Surrogate-model predictions

- polar orthorhombic HfO2, first-neighbour pair formed by Nb at a site normally held by Hf and Ta on the Hf sublattice: estimated HSE06 energy gain upon Nb_Hf(-1) + Ta_Hf(-1) → Nb_Hf–Ta_Hf(-2) 0.15 eV
- 4H-SiC in P63mc, single Te atom replacing C in the first coordination shell of Mg substituting for Si: ML-estimated HSE06 binding energy when E_F lies at mid-gap 2.63 eV
- rhombohedral LaAlO3 in R-3c, single Cu interstitial with the Mn_La substitutional defect as its nearest neighbour: estimated HSE06 binding energy (attraction positive) for Mn_La(0) + Cu_i(+2) → Mn_La–Cu_i(+2) 1.12 eV
- HfZrO4 in Pc, Co_i-Co_i complex, an ordered alloy: ML-HSE06 pair binding energy for a Fermi level at the conduction band's bottom 0.5 eV
- α-quartz SiO2, Ca_Si substitution next to an extra, interstitial K atom: ML-HSE06 neutral binding energy 7.11 eV
- germanium, S_Ge-Li_i pair: ML-estimated HSE06 binding energy (positive if they attract) (S_Ge(0) + Li_i(+1) + 2 e⁻ → S_Ge–Li_i(-1)) 0.65 eV
- InGaZnO4 in P2/m, complex of an indium atom occupying a gallium site and a Na_Zn substitution, an ordered alloy: surrogate HSE06 binding energy (positive if they attract) (In_Ga(0) + Na_Zn(+1) → In_Ga–Na_Zn(+1)) 0.1 eV
- monoclinic ZrO2 in P21/c, N_O-Ni_i pair: ML-HSE06 binding energy in the neutral charge state 2.37 eV